ML-r²SCAN predicts that tetragonal Zr<sub>3</sub>VCr<sub>4</sub> [P4/mmm, No. 123] has a spin polarization P of the electric current of -4 %.
ML-r²SCAN predicts that hexagonal ErBa<sub>2</sub> [P6/mmm, No. 191] has a real part of the relative permittivity at 633 nm of -4.3.
ML-r²SCAN gives triclinic AlV<sub>2</sub>Ir [P1, No. 1] a C33 of 345 GPa.
ML-r²SCAN gives hexagonal Ti<sub>6</sub>GeTe<sub>2</sub> [P-62m, No. 189] an interband contribution to ε<sub>2</sub> at 5 eV of 8.19.
ML-r²SCAN gives tetragonal AlCoRu<sub>2</sub> [P4/mmm, No. 123] a logarithmic derivative of the magnetic moment with respect to volume of 1.19.
ML-HSE06 predicts that tetragonal LiAlAs<sub>2</sub> [P-42<sub>1</sub>m, No. 113] has an estimated direct band gap with SOC of 1.60 eV.
ML-r²SCAN predicts that orthorhombic IrGa<sub>3</sub> [Pnma, No. 62] has a phonon free energy F<sub>ph</sub>(298 K) of -33 meV atom⁻¹.
ML-HSE06 gives InH12Pd2I5 [Cm] an estimated band gap including spin-orbit coupling of 1.59 eV.
ML-r²SCAN gives orthorhombic PdAg<sub>5</sub>Zn<sub>2</sub> [Pbam, No. 55] a volume-normalised absorption cross-section of a small spherical particle in water over 700–1350 nm of 1.84 μm²/μm³.
ML-r²SCAN predicts that Sr8Zn2Ga [C2/m] has a Debye sound velocity v<sub>D</sub> of 1.83 km/s.
ML-r²SCAN gives monoclinic TiMoBi<sub>4</sub> [Cm, No. 8] a density of states at the Fermi energy of 0.204 per eV per atom.
ML-r2SCAN+U and HSE06 predicts that MnZrO4 [P-6m2] has an IR intensity summed over all modes of 7813 km/mol.
ML-r²SCAN gives a (111)-oriented surface of monoclinic SrB<sub>4</sub>O<sub>7</sub> [C2/c, No. 15] an energy of occupied surface states above the valence band maximum of 0.401 eV.
ML-r2SCAN+rVV10 shifted to the HSE06 gap gives Te8PdPt7F8 [P-1] a long-wavelength Δn of 0.68.
ML-r²SCAN gives tetragonal SmNb<sub>3</sub>In [I422, No. 97] a density of 8.39 g/cm^3.
ML-r²SCAN predicts that orthorhombic Zr<sub>2</sub>Ga<sub>3</sub>Al<sub>3</sub> [Pmmm, No. 47] has a C12 of 73 GPa.